According to ML-r2SCAN + spin-orbit coupling, PtRhF6 in C2 has a CB spin-splitting coefficient α of 0.1232 eV Å.